1. Na2ZnB6 in P-4m2: ML-r2SCAN width of the photon-energy range with hyperbolic dispersion 0.56 eV
2. orthorhombic K2MgPd in Amm2: ML-r2SCAN width of the photon-energy range with hyperbolic dispersion 0.00 eV
3. tetragonal In2GaSb in P4mm: ML-r2SCAN+rVV10 width of the photon-energy range with hyperbolic dispersion 0.00 eV
4. tetragonal Y12Ti2Al14Ag3Ge3Pd in I4/mmm: ML-r2SCAN width of the photon-energy range with hyperbolic dispersion 0.00 eV
5. In3CuEr2 in I4/mmm: ML-r2SCAN+rVV10 width of the photon-energy range with hyperbolic dispersion 0.00 eV
6. monoclinic Fe4Ir3Ti in Pm: ML-r2SCAN width of the photon-energy range with hyperbolic dispersion 0.00 eV
7. orthorhombic La3Mg4Zn4 in Immm: ML-r2SCAN width of the photon-energy range with hyperbolic dispersion 0.00 eV
8. orthorhombic Se4WIr3 in Pmmm: ML-r2SCAN width of the photon-energy range with hyperbolic dispersion 0.11 eV
9. Y4CuZn3 in Pmm2: ML-r2SCAN width of the photon-energy range with hyperbolic dispersion 0.00 eV
10. Hf4MnBi2W3 in Cmcm: ML-r2SCAN width of the photon-energy range with hyperbolic dispersion 0.00 eV
11. monoclinic Ca6Al3Ga2CoPd12 in Cc: ML-r2SCAN width of the photon-energy range with hyperbolic dispersion 0.00 eV
12. TiZrAs2Sb2 in Imm2: ML-r2SCAN width of the photon-energy range with hyperbolic dispersion 0.00 eV
13. trigonal ScTi7Ga4Fe in P3m1: ML-r2SCAN width of the photon-energy range with hyperbolic dispersion 0.00 eV
14. TiSc in Imma: ML-r2SCAN width of the photon-energy range with hyperbolic dispersion 0.00 eV
15. monoclinic Y2Zn5Fe3Co2Ag3 in P21/m: ML-r2SCAN width of the photon-energy range with hyperbolic dispersion 0.00 eV
16. trigonal MnV2Fe2Mo2Ir in P3m1: ML-r2SCAN width of the photon-energy range with hyperbolic dispersion 0.00 eV
17. hexagonal Ti3CuPdRhAl3 in P-6: ML-r2SCAN width of the photon-energy range with hyperbolic dispersion 0.08 eV
18. BaRh6GeSb3 in P-6m2: ML-r2SCAN width of the photon-energy range with hyperbolic dispersion 0.00 eV
19. Sc3RhSn5 in P-62m: ML-r2SCAN width of the photon-energy range with hyperbolic dispersion 0.00 eV
20. tetragonal NbMn4In2 in P42/mnm: ML-r2SCAN width of the photon-energy range with hyperbolic dispersion 0.00 eV
21. orthorhombic MoCrRuH in Pmmm: ML-r2SCAN width of the photon-energy range with hyperbolic dispersion 0.00 eV
22. Y8Si3PRh2 in Fmmm: ML-r2SCAN width of the photon-energy range with hyperbolic dispersion 0.00 eV
23. rhombohedral Zn4Ir5Sn6 in R3m: ML-r2SCAN width of the photon-energy range with hyperbolic dispersion 0.00 eV
24. tetragonal TiNbAl2 in I4/mmm: ML-r2SCAN width of the photon-energy range with hyperbolic dispersion 0.00 eV
25. Ba2GaFe5Ge5 in Cmm2: ML-r2SCAN width of the photon-energy range with hyperbolic dispersion 0.00 eV
26. orthorhombic CaLaAl7Si3Ni12 in Immm: ML-r2SCAN width of the photon-energy range with hyperbolic dispersion 0.00 eV
27. tetragonal Hf2ZrSn in P4/mmm: ML-r2SCAN width of the photon-energy range with hyperbolic dispersion 0.00 eV
28. orthorhombic ScAgSi2 in Cmcm: ML-r2SCAN width of the photon-energy range with hyperbolic dispersion 0.00 eV
29. orthorhombic MoPt2Zn2 in Cmmm: ML-r2SCAN width of the photon-energy range with hyperbolic dispersion 0.00 eV
30. tetragonal Sr2Ta3Cr3As4Au3C in P4/mmm: ML-r2SCAN width of the photon-energy range with hyperbolic dispersion 0.00 eV
31. orthorhombic HfVMo14 in Cmmm: ML-r2SCAN width of the photon-energy range with hyperbolic dispersion 0.00 eV
32. orthorhombic AuGe2S4 in Pmmm: ML-r2SCAN+rVV10 width of the photon-energy range with hyperbolic dispersion 0.63 eV